Estimated by a model fitted to DFT

{"formula": "SiC", "sg": "F-43m", "case": "vacancy-mediated As diffusion, 3C, on C's site, paired with a vacancy of C, charge -2", "xc": "ML-estimated HSE06", "migration barrier [eV]": 4.11}
{"formula": "wurtzite AlN", "sg": "P63mc", "case": "arsenic on the nitrogen site next to antimony replacing an aluminum atom", "xc": "surrogate HSE06", "charge-conserving binding energy for As_N(0) + Sb_Al(-2) → As_N–Sb_Al(-2) [eV]": 0.93}
{"formula": "orthorhombic N2OSi2", "case": "interstitial vanadium diffusion, +1 charge state", "xc": "ML-estimated r2SCAN", "migration barrier [eV]": 0.55}
{"formula": "beta-Ga2O3", "sg": "C2/m", "case": "complex of Nb on the Ga site and S in place of one O atom", "xc": "ML-estimated HSE06", "binding energy (attraction positive) for Nb_Ga(+1) + S_O(0) → Nb_Ga–S_O(+1) [eV]": -0.2}
{"formula": "cubic GaP", "case": "nearest-neighbor pair of Sr at a Ga site and S replacing a P atom", "xc": "ML-estimated HSE06", "binding energy (positive if they attract) (between neutral defects) [eV]": 2.81}
{"formula": "wurtzite BeO", "case": "substitutional titanium on the beryllium sublattice beside boron at a beryllium site", "xc": "estimated HSE06", "remark": "shallow levels aren't counted", "ε(-1/-3) − E_V [eV]": 8.17}
{"formula": "ferroelectric orthorhombic HfO2", "case": "nearest-neighbor pair of substitutional Si on the Hf sublattice and In at a Hf site", "xc": "ML-estimated HSE06", "fixed-charge binding energy (q = -1) [eV]": 0.33}
{"formula": "diamond cubic Si", "sg": "Fd-3m", "case": "Bi_Si-Pd_Si pair", "xc": "estimated HSE06", "remark": "shallow levels aren't counted", "transition level above valence band (0/-1) [eV]": 0.88}
{"formula": "α-Al2O3", "sg": "R-3c", "case": "O atom at an interstitial site beside Mn at an Al site", "xc": "ML-HSE06", "E_B (neutral) [eV]": 0.84}
{"formula": "h-BN", "case": "Ti_B-Cr_i pair", "xc": "surrogate HSE06", "binding energy (positive if they attract) (between neutral defects) [eV]": 2.03}
{"formula": "rutile SnO2", "case": "silver in place of one tin atom next to a nitrogen interstitial", "xc": "ML-HSE06", "binding energy (positive if they attract) (Ag_Sn(-3) + N_i(+1) → Ag_Sn–N_i(-2)) [eV]": 2.15}
{"formula": "InGaZnO4", "sg": "P2/m", "case": "Ge on Zn's site next to Si on Ga's site, an ordered alloy", "xc": "ML-estimated HSE06", "binding energy (positive if they attract) (between neutral defects) [eV]": -0.62}
{"formula": "Ni", "sg": "Fm-3m", "case": "Pt_Ni bound to a nearest-neighbour Ni vacancy, fcc", "xc": "surrogate r2SCAN", "long-range migration barrier [eV]": 1.42}
{"formula": "GaN", "sg": "P63mc", "case": "P hopping via vacancies, wurtzite, on N's site, paired with a vacancy of N, charge +3", "xc": "ML-predicted r2SCAN", "migration barrier [eV]": 3.12}
{"formula": "monoclinic ZrO2", "case": "C-on-Zr substitution and Ga substituting for O side by side", "xc": "ML-estimated HSE06", "remark": "shallow levels aren't counted", "ε(-2/-3) − E_V [eV]": 4.31}
{"formula": "germanium", "case": "Bi at a Ge site paired with Zn on the Ge site", "xc": "estimated HSE06", "Fermi-level-dependent binding energy at the conduction band's bottom [eV]": 0.8}
{"formula": "CaF2", "sg": "Fm-3m", "case": "Mo_i with charge +2, fluorite-type", "xc": "ML-estimated HSE06", "long-range migration barrier [eV]": 2.07}
{"formula": "fcc Ir", "case": "In on the Ir site paired with a Ir vacancy", "xc": "ML-estimated r2SCAN", "migration barrier [eV]": 2.7}
{"formula": "bixbyite Y2O3", "case": "C on O's site next to a vacancy of O", "xc": "ML-predicted HSE06", "remark": "shallow levels aren't counted", "thermodynamic +8/+6 level above the valence band [eV]": 1.44}
{"formula": "ZnO", "case": "Nb_Zn + V_Zn complex [-2], wurtzite", "xc": "ML-predicted r2SCAN", "migration barrier [eV]": 1.35}
{"formula": "zinc-blende BAs", "case": "nearest-neighbour configuration of the H interstitial and the Li-on-B substitution", "xc": "surrogate HSE06", "binding energy for E_F pinned at the valence band's top [eV]": 1.4}
{"formula": "SiO2", "sg": "P3221", "case": "Cr(i)^+3, α-quartz", "xc": "ML-predicted r2SCAN", "diffusion barrier [eV]": 0.48}
{"formula": "Y3Al5O12", "case": "Co_i in the +1 charge state, garnet", "xc": "surrogate r2SCAN", "hopping barrier for long-range diffusion [eV]": 0.65}
{"formula": "zinc-blende CdTe", "case": "Mn_Cd substitutional defect next to the Te vacancy", "xc": "ML-estimated HSE06", "complex binding energy for total charge -1 [eV]": 0.43}
{"formula": "Hf0.5Zr0.5O2 in hafnia's polar orthorhombic form, with Hf and Zr in alternate (001) planes", "case": "N atom at an interstitial site beside a F interstitial", "xc": "estimated HSE06", "binding energy of the +3 complex [eV]": 0.98}
{"formula": "anatase TiO2", "case": "Fe substituting for Ti next to interstitial Cu", "xc": "estimated HSE06", "remark": "shallow levels aren't counted", "+1/0 thermodynamic level (from VBM) [eV]": 2.31}
{"formula": "rhombohedral LaAlO3", "sg": "R-3c", "case": "F substituting for O paired with Zn occupying one Al site at nearest-neighbour distance", "xc": "ML-estimated HSE06", "remark": "shallow levels aren't counted", "E(+1/0) − E_VBM [eV]": 0.49}
{"formula": "bixbyite In2O3", "case": "extra Ni atom between lattice sites immediately neighbouring a single In interstitial", "xc": "ML-estimated HSE06", "remark": "shallow levels aren't counted", "transition level for +2/+1 relative to the VBM [eV]": 2.42}
{"formula": "zircon-type HfSiO4", "case": "P at a site normally held by Si as a nearest neighbour of As substituting for Hf", "xc": "ML-predicted HSE06", "remark": "shallow levels aren't counted", "(-2/-4) level measured from the valence band maximum [eV]": 6.23}
{"formula": "ZnTe", "sg": "F-43m", "case": "vacancy on the zinc site beside titanium replacing a zinc atom", "xc": "ML-estimated HSE06", "binding energy, neutral complex from neutral partners [eV]": 1.79}
{"formula": "GeO2", "sg": "P3121", "case": "Ag(i) carrying total charge +2, α-quartz", "xc": "estimated r2SCAN", "migration energy [eV]": 0.23}
{"formula": "β-Si3N4", "case": "one Be atom in place of a host Si atom in the first coordination shell of a single H interstitial", "xc": "ML-estimated HSE06", "remark": "shallow levels aren't counted", "ε(0/-1) referenced to the valence band edge [eV]": 0.49}